Values estimated by a neural network for known or invented materials (not simulated directly):

Crystal & Theory & Remark & Schottky barrier to the conduction band [eV] \\
\hline
interface between Mg2La and AlGaN2 (0001) & ML-r2SCAN with HSE06 band edges & this method failed a lab check & 0.90 \\
interface between MgIr2 and InAs (001) & ML-r2SCAN with HSE06 band edges & this method failed a lab check & -0.44 \\
interface between Sc5Sn3 and AlGaAs2 (110) & ML-r2SCAN with HSE06 band edges & this method failed a lab check & 0.67 \\
PtTe on InAs(001) & ML-r2SCAN with HSE06 band edges & this method failed a lab check & -0.27 \\
interface between ScCu2Ga and c-BN (110) & ML-r2SCAN with HSE06 band edges & this method failed a lab check & 2.82 \\
interface between WC and AlN (10-10) & ML-r2SCAN with HSE06 band edges & this method failed a lab check & 2.74 \\
interface between Lu5Si3 and 4H-SiC (000-1) & ML-r2SCAN with HSE06 band edges & this method failed a lab check & 1.32 \\
interface between HfNi2Si2 and ZnO (10-10) & ML-r2SCAN with HSE06 band edges & this method failed a lab check & -0.31 \\
Zr2Ag on diamond(110) & ML-r2SCAN with HSE06 band edges & this method failed a lab check & 4.36 \\
interface between HfW2 and Ge (110) & ML-r2SCAN with HSE06 band edges & this method failed a lab check & 0.47 \\
interface between PtGa2 and Si (110), with H segregation & ML-r2SCAN with HSE06 band edges & this method failed a lab check & 0.68 \\
interface between CaAu5 and GaAs (110) & ML-r2SCAN with HSE06 band edges & this method failed a lab check & 0.70 \\
interface between Ni2Ga3 and ZnO (000-1) & ML-r2SCAN with HSE06 band edges & this method failed a lab check & -0.05 \\
interface between ErAs and SiGe (001) & ML-r2SCAN with HSE06 band edges & this method failed a lab check; 4f levels left out & 0.48 \\
interface between TiPt8 and ZnO (0001) & ML-r2SCAN with HSE06 band edges & this method failed a lab check & -0.31 \\
PdGa5 on Si(111), with segregated Ca & ML-r2SCAN with HSE06 band edges & this method failed a lab check & 0.54 \\
interface between ZrMo2 and 4H-SiC (0001) & ML-r2SCAN with HSE06 band edges & this method failed a lab check & 1.06 \\
interface between MgEr and N-terminated diamond (001) & ML-r2SCAN with HSE06 band edges & this method failed a lab check; 4f levels left out & 3.65 \\
TaB on AlN(000-1) & ML-r2SCAN with HSE06 band edges & this method failed a lab check & 1.90 \\
interface between WRh3 and Si (001), with Mo segregation & ML-r2SCAN with HSE06 band edges & this method failed a lab check & 0.64 \\
interface between Ru2B3 and β-Ga2O3 (100) & ML-r2SCAN with HSE06 band edges & this method failed a lab check & 0.38 \\
interface between PtSn2 and AlGaSb2 (110) & ML-r2SCAN with HSE06 band edges & this method failed a lab check & 0.51 \\
interface between RhO2 and AlSb (110) & ML-r2SCAN with HSE06 band edges & this method failed a lab check & 1.46 \\
interface between YRh5 and GaP (110) & ML-r2SCAN with HSE06 band edges & this method failed a lab check & 1.24 \\
RhGa on AlN(10-10) & ML-r2SCAN with HSE06 band edges & this method failed a lab check & 2.85 \\
interface between ZrPt3 and CdZnTe2 (001) & ML-r2SCAN with HSE06 band edges & this method failed a lab check & 0.80 \\
interface between VIr and GaP (001) & ML-r2SCAN with HSE06 band edges & this method failed a lab check & 1.09 \\
interface between Mo3Os and Ge (111) & ML-r2SCAN with HSE06 band edges & this method failed a lab check & 0.61 \\
interface between Ti3Sb and O-terminated diamond (001) & ML-r2SCAN with HSE06 band edges & this method failed a lab check & 2.84 \\
interface between YRh and O-terminated diamond (111) & ML-r2SCAN with HSE06 band edges & this method failed a lab check & 4.51 \\
interface between RuSb and GaN (0001) & ML-r2SCAN with HSE06 band edges & this method failed a lab check & 0.40 \\
interface between CuGa2 and c-BN (110) & ML-r2SCAN with HSE06 band edges & this method failed a lab check & 2.40 \\